Surrogate-model predictions

Pnnm NiSb2(010)/Pnma MoO3(100) interface by ML-estimated r2SCAN+rVV10 (remark: this method failed a lab check: work of separation) -> work of separation 0.32 J/m²
Pm-3n W(110) on Pbcn Mo2C(010) by ML-estimated r2SCAN+rVV10 -> work of separation 5.52 J/m²
Pnma NiGe(001) on P4/nmm ZrS(001) by ML-estimated r2SCAN+rVV10 -> work of separation 0.95 J/m²
Fm-3m Co2MnSi(111)/C2/m TaSb2(001) interface by ML-estimated r2SCAN+rVV10 -> work of separation 3.97 J/m²
Cmcm ZrSi2(021)/Im-3m V(100) interface by ML-estimated r2SCAN+rVV10 -> work of separation 4.08 J/m²
P2_1/c MoO2(010)/Fm-3m Pd(111) interface by ML-estimated r2SCAN+rVV10 -> work of separation 1.72 J/m²
P4_2/mnm MgF2(110)/I-42d AgGaSe2(101) interface by ML-estimated r2SCAN+rVV10 -> work of separation 0.48 J/m²
Fm-3m LiF(100)/F-43m CdS(100) interface by ML-estimated r2SCAN+rVV10 -> work of separation 0.38 J/m²
Fddd TiGe2(111)/Fm-3m Ni(111) interface by ML-estimated r2SCAN+rVV10 -> work of separation 3.02 J/m²
Cmcm Nb2B3(010)/R-3m Pt3Te4(0001) interface by ML-estimated r2SCAN+rVV10 -> work of separation 2.28 J/m²
F-43m LuNiSb(110)/R-3m CsICl2(10-11) interface by ML-estimated r2SCAN+rVV10 -> work of separation 2.07 J/m²
Pnma PdGe(011)/I4_1/amd YSi2(101) interface by ML-estimated r2SCAN+rVV10 -> work of separation 1.93 J/m²
interface between Sb(0001) and Li3PO4(110) (lithiophosphate structure) by ML-estimated r2SCAN+rVV10 (remark: this method failed a lab check: a work of adhesion's change between two substrates) -> work of separation 0.24 J/m²
F-43m GaSb(110) on F-43m InP(100) by ML-estimated r2SCAN+rVV10 -> work of separation 1.09 J/m²
P4/mmm NbIr(110)/P-6m2 NbN(10-11) interface by ML-estimated r2SCAN+rVV10 -> work of separation 4.49 J/m²
P2/c YTaO4(001)/Fm-3m NaH(100) interface by ML-estimated r2SCAN+rVV10 -> work of separation 0.71 J/m²
P4/mmm CoPt(100)/P2_13 PtAl(110) interface by ML-estimated r2SCAN+rVV10 -> work of separation 3.66 J/m²
interface between Fe(110) and SiO2(100) (rutile structure) by ML-estimated r2SCAN+rVV10 (remark: this method failed a lab check: a work of adhesion's change between two substrates) -> work of separation 0.87 J/m²
I41/amd YSi2(001) on P63/mmc SrCuAs(10-10) by ML-estimated r2SCAN+rVV10 (remark: this method failed a lab check: work of separation) -> work of separation 1.27 J/m²
Pm-3m VTc(100)/Fm-3m BaTe(100) interface by ML-estimated r2SCAN+rVV10 (remark: this method failed a lab check: work of separation) -> work of separation 1.51 J/m²
P6_3/mmc Nb2AlC(0001)/P2_1/c Sr2B2O5(001) interface by ML-estimated r2SCAN+rVV10 (remark: this method failed a lab check: work of separation) -> work of separation 1.34 J/m²
I4_1/amd Mo2N(001)/Pm-3m TiTc(110) interface by ML-estimated r2SCAN+rVV10 -> work of separation 4.28 J/m²
Pm-3m BaZrO3(100) on I-4 ZnIn2Se4(001) by ML-estimated r2SCAN+rVV10 -> work of separation 1.2 J/m²
P6_3/mmc Hf(0001)/Fm-3m Pd(110) interface by ML-estimated r2SCAN+rVV10 -> work of separation 5.66 J/m²
I4/mcm TlInSe2(110)/R-3m RbTbSe2(10-11) interface by ML-estimated r2SCAN+rVV10 -> work of separation 0.38 J/m²
Pmc2_1 ScAlN2(110) [wurtzite (10-10)]/Pm-3m CsPbF3(110) interface by ML-estimated r2SCAN+rVV10 -> work of separation 1.12 J/m²
I-42m Ag2ZnSnS4(001)/Pnma Cs2S(100) interface by ML-estimated r2SCAN+rVV10 -> work of separation 0.8 J/m²
I4/mmm OsAl2(110)/Fd-3m Ge(100) interface by ML-estimated r2SCAN+rVV10 -> work of separation 2.53 J/m²
C2/m NbAs2(20-1)/P4_32_12 ZnP2(001) interface by ML-estimated r2SCAN+rVV10 (remark: this method failed a lab check: work of separation) -> work of separation 0.97 J/m²
Fd-3m HfW2(110)/R-3m AgScO2(01-12) interface by ML-estimated r2SCAN+rVV10 (remark: this method failed a lab check: work of separation) -> work of separation 2.64 J/m²
P-31c Ti3O(10-11)/Fm-3m Au(111) interface by ML-estimated r2SCAN+rVV10 -> work of separation 4.05 J/m²
Cmcm BaPd(010)/P4/mmm MnPt(110) interface by ML-estimated r2SCAN+rVV10 -> work of separation 1.72 J/m²